Estimates, from a fitted model

Table. ML-estimated melting point [K].
Na$_{9}$Ce$_{2}$P$_{5}$ = 1200
OBr = 270
S$_{6}$SbTl = 700